Output of a DFT surrogate for known or invented materials.

compound  symmetry  theory  estimated energy gap [eV]
La3PdAg2  Cmmm  ML-r2SCAN meta-GGA  0.0
CaGeSe2  Pmn21  ML-r2SCAN meta-GGA  1.2